# Surrogate-model predictions for materials that may not exist (not first-principles results)

When PdCoO2 on 6H-SiC(0001) is calculated with ML-r²SCAN with HSE06 band edges (remark: this method failed a lab check), the Schottky barrier to the conduction band is 1.47 eV.

When the β-(Al0.75In0.25)2O3/β-(In0.25Ga0.75)2O3 heterojunction on β-Ga2O3(−201) is calculated with an ML model of a dielectric-dependent hybrid + SOC (remark: this method failed a lab check), the valence-band offset (β-Al1.5In0.5O3 minus β-In0.5Ga1.5O3) is -0.40 eV.